Compound	Space group	Theory	Remark	Result
NiP on top of Ga2AsSb(110)	-	ML-r²SCAN with HSE06 band edges	this method failed a lab check	p-type Schottky barrier height 0.2 eV
Ag5BiS6	C2/m	ML-r2SCAN meta-GGA	-	interband contribution to ε_2 at 0.75 eV 36
Zn5Ti3	Cmmm	ML-r2SCAN meta-GGA	-	minimum unscreened ħω_p over polarizations 2.7 eV
N20H24	R-3	ML-r²SCAN+rVV10	-	theoretical density 1.4 g/cm3
V2B4OsW3	Pm-3	ML-r2SCAN meta-GGA	-	interband contribution to ε_2 at 3 eV 18
C4H8ZrO8	P2_1/c	ML-r²SCAN+rVV10	-	predicted E_g (direct) 4.9 eV
Bi3O2F5	Pnma	ML-r2SCAN meta-GGA	-	double refraction 0.07
Ce2CaO5	Cmcm	ML-r2SCAN meta-GGA	-	atomic volume 17 Å³ per atom
RuCuCdTa3Hf2	P4/mmm	ML-r2SCAN meta-GGA	-	interband contribution to ε_2 at 0.75 eV 46
RbYS2(0001) [R-3m] on top of YF3(101) [Pnma]	-	ML-r²SCAN+rVV10	-	interfacial dipole energy -1.7 eV
VCoKCl6	C2	ML-r²SCAN+U	-	predicted electronic band gap E_g with SOC included 1.5 eV
KSrY(BO3)2	R3m	ML-r2SCAN meta-GGA	-	ab-plane hole mass 1.1 m_e